ML estimates for known or invented materials (not simulated directly):

ML-r2SCAN predicts that orthorhombic Ca<sub>3</sub>Ir<sub>2</sub>Si<sub>3</sub> (Cmcm, no. 63) has a magnetic moment per atom of 0.00 μ_B/atom.
ML-r2SCAN predicts that tetragonal Zn<sub>4</sub>Co<sub>12</sub>H<sub>2</sub>CN (I4<sub>1</sub>md, no. 109) has a stiffness coefficient c<sub>66</sub> of 72 GPa.
ML-r2SCAN gives triclinic Bi<sub>4</sub>La<sub>2</sub>O<sub>12</sub>ScY (P-1, no. 2) a stiffness coefficient c<sub>33</sub> of 121 GPa.
ML-r2SCAN predicts that monoclinic C<sub>2</sub>SZr<sub>4</sub> (C2/m, no. 12) has a worst-axis resistivity scaling figure of merit ρ<sub>0</sub> × λ of 34 ×10⁻¹⁶ Ω m².